Output of a DFT surrogate for known or invented materials (not calculations).

With ML-r²SCAN, we obtain for monoclinic Cs₄RhO₅ (No. 11) a predicted band gap of 0.52 eV.
With ML-r²SCAN+rVV10, we obtain for cubic Mn₆AlGe (No. 200) a predicted band gap of 0.00 eV.